Machine-learning estimates, not calculations

- cubic CdTe(110)/rhombohedral NaLuS2(10-14) interface: estimated r2SCAN+rVV10 work of separation 0.3 J/m²
- tetragonal MoB(001)/rhombohedral RbDyS2(10-11) interface: estimated r2SCAN+rVV10 (remark: this method failed a lab check: work of separation) work of separation 0.9 J/m²
- full-Heusler Co2MnAl(111)/cubic BAs(111)A interface: estimated r2SCAN+rVV10 (remark: this method failed a lab check: work of separation) work of separation 3.8 J/m²
- orthorhombic PtGe(001)/tetragonal WSi2(110) interface: estimated r2SCAN+rVV10 work of separation 2.5 J/m²
- tetragonal Zr2Si(101)/hexagonal Ru(0001) interface: estimated r2SCAN+rVV10 work of separation 4.3 J/m²
- pyrochlore Bi2Ir2O7(111)/Fe2P-type Pd2Si(10-10) interface: estimated r2SCAN+rVV10 work of separation 2.5 J/m²
- tetragonal Ta5Si3(110)/hexagonal FeSn(10-10) interface: estimated r2SCAN+rVV10 work of separation 3.6 J/m²
- tetragonal TiAlN2(001) [rock salt (100)]/orthorhombic BaZnOS(010) interface: estimated r2SCAN+rVV10 (remark: this method failed a lab check: work of separation) work of separation 0.9 J/m²
- orthorhombic IrGe(011)/cubic YbHg(100) interface: estimated r2SCAN+rVV10 work of separation 3 J/m²
- Pm-3m NdZn(111) on Fm-3m Pt(100): estimated r2SCAN+rVV10 work of separation 4.7 J/m²
- Pbam Ru5Si3(100) on P63/mmc Ta4AlC3(0001): estimated r2SCAN+rVV10 work of separation 5.1 J/m²
- cubic HfC(100)/trigonal CaCd2As2(10-11) interface: estimated r2SCAN+rVV10 (remark: this method failed a lab check: work of separation) work of separation 0.8 J/m²
- tetragonal Nb3B2(100)/half-Heusler ZrCoBi(110) interface: estimated r2SCAN+rVV10 (remark: this method failed a lab check: work of separation) work of separation 3.6 J/m²
- trigonal MgCl2(0001)/rhombohedral TlBiS2(0001) interface: estimated r2SCAN+rVV10 work of separation 0.2 J/m²
- hexagonal Sr(10-11)/orthorhombic InGaN2(100) [wurtzite (11-20)] interface: estimated r2SCAN+rVV10 (remark: this method failed a lab check: work of separation) work of separation 2.3 J/m²
- tetragonal LaCuOSe(100)/cubic CaSe(100) interface: estimated r2SCAN+rVV10 work of separation 0.7 J/m²
- P4/mmm MnGa(001) on I4/mmm NbGa3(101): estimated r2SCAN+rVV10 work of separation 3.4 J/m²
- orthorhombic Pd3Te2(021)/trigonal Ag2BaS2(0001) interface: estimated r2SCAN+rVV10 (remark: this method failed a lab check: work of separation) work of separation 1 J/m²
- Pnma IrSi(101) on Fm-3m HfC(100): estimated r2SCAN+rVV10 work of separation 2.9 J/m²
- P63/mmc Ru(10-10) on I4/mcm BaTe2(100): estimated r2SCAN+rVV10 (remark: this method failed a lab check: work of separation) work of separation 2.2 J/m²
- orthorhombic Nb3B4(001)/cubic ScPd3(110) interface: estimated r2SCAN+rVV10 work of separation 4 J/m²
- rhombohedral LaCuO2(01-12)/γ-Li3PO4(101) interface: estimated r2SCAN+rVV10 work of separation 1 J/m²
- Au(001) on LiF(110) (rock salt structure): estimated r2SCAN+rVV10 (remark: this method failed a lab check: a work of adhesion's change between two substrates) work of separation 0.5 J/m²
- Pt3Sn(111) on Al-ended LiAlO2(101) (γ-LiAlO2 structure): estimated r2SCAN+rVV10 (remark: this method failed a lab check: a work of adhesion's change between two substrates) work of separation 1.3 J/m²